Surrogate-model predictions

formula & functional & remark & work of separation [J/m²] \\
\hline
Pm$\bar{3}$m HoMg(100) covered by Pmmn Cu$_{3}$Ge(001) & surrogate r²SCAN+rVV10 & - & 2.7 \\
F$\bar{4}$3m CdTe(110) covered by F$\bar{4}$3m HfPdSn(100) & surrogate r²SCAN+rVV10 & - & 1.2 \\
rhombohedral PtTe(0001)/tetragonal K2PtCl4(100) interface & surrogate r²SCAN+rVV10 & this method failed a lab check: work of separation & 0.2 \\
Fm$\bar{3}$m Rb$_{2}$TeCl$_{6}$(100) covered by Pnma PtSi(011) & surrogate r²SCAN+rVV10 & this method failed a lab check: work of separation & 0.5 \\